Surrogate-model predictions

[surrogate HSE06] wurtzite AlN, Be at an Al site next to Sr on the Al site (remark: shallow levels aren't counted): -1/-2 charge-state transition energy above the VBM = 2.25 eV
[ML-HSE06] 4H-SiC, Zn_Si-V_Si pair: binding energy (attraction positive) for Zn_Si(0) + v_Si(0) → Zn_Si–v_Si(0) = 0.94 eV
[surrogate HSE06] zinc-blende GaSb, C_i-Sb_i complex (remark: shallow levels aren't counted): +1/-1 ionization level above the VBM = 0.4 eV
[estimated HSE06] cubic diamond (C), As_C-Cr_i complex: binding energy of the +1 complex = 1.26 eV
[estimated r2SCAN] ZrO2 [P42/nmc], diffusing Pt interstitials in the 0 charge state, tetragonal: migration barrier = 1.52 eV
[ML-HSE06] hafnon, HfSiO4, P-on-Hf substitution and the Na_Si substitutional defect side by side: energy released by the reaction Na_Si(+1) + P_Hf(+1) → Na_Si–P_Hf(+2) = 1.4 eV
[estimated HSE06] monoclinic HfO2 [P21/c], boron substituting for hafnium beside substitutional aluminum on the hafnium sublattice: binding energy for Al_Hf(-1) + B_Hf(-1) → Al_Hf–B_Hf(-2) = 0.32 eV
[ML-predicted HSE06] BN [F-43m], F interstitial paired with interstitial O: neutral-state association energy = 1.43 eV
[surrogate HSE06] crystalline InGaZnO4, with Ga and Zn ordered in rows, Be on Zn's site next to W on In's site: neutral-state association energy = 0.02 eV
[ML-HSE06] θ-Al2O3, one Nb atom in place of a host Al atom next to Hf occupying one Al site (remark: shallow levels aren't counted): energy of the +1/0 transition above the valence band top = 5.17 eV
[surrogate HSE06] cubic In2O3, substitutional calcium on the indium sublattice next to oxygen substituting for indium: energy gain upon Ca_In(-1) + O_In(0) → Ca_In–O_In(-1) = 0.81 eV
[ML-estimated HSE06] litharge-type SnO, As on O's site next to Mg on Sn's site: binding energy (positive if they attract) (As_O(-1) + Mg_Sn(0) + h⁺ → As_O–Mg_Sn(0)) = 0.59 eV